ML-DFT-r2SCAN gives Sc3Mo on amorphous HfSiO4 (remark: a learned potential made the glass; this method failed a lab check) an effective work function of 3.72 eV. ML-DFT-r2SCAN gives crystalline Ag3TaC4 deposited on a-HfO2, with 2 O/nm² at the interface (remark: a learned potential made the glass; this method failed a lab check) an effective work function of 4.41 eV. ML-DFT-r2SCAN predicts that TcSi3 deposited on a-SiO2 (remark: a learned potential made the glass; this method failed a lab check) has an effective work function of 4.32 eV. ML-DFT-r2SCAN predicts that crystalline HfAlC2 deposited on a-Al2O3 (remark: a learned potential made the glass; this method failed a lab check) has an effective work function of 3.64 eV. ML-DFT-r2SCAN predicts that largely disordered CuCa deposited on a-HfO2, with 2 O/nm² at the interface (remark: a learned potential made the glass; this method failed a lab check) has an effective work function of 3.41 eV. ML-DFT-r2SCAN gives Ag3La deposited on a-HfO2 (remark: a learned potential made the glass; this method failed a lab check) an effective work function of 3.42 eV. ML-DFT-r2SCAN gives TaZr deposited on a-Al2O3, with 4.5 O/nm² at the interface (remark: a learned potential made the glass; this method failed a lab check) an effective work function of 3.71 eV. ML-DFT-r2SCAN gives BaRe deposited on a-HfSiO4 (remark: a learned potential made the glass; this method failed a lab check) an effective work function of 3.61 eV.